ML estimates for possibly hypothetical materials (not simulated directly):

Cs4MgBr6 (R-3c)
functional: ML-r2SCAN+rVV10
conduction-band effective mass: 0.37 mₑ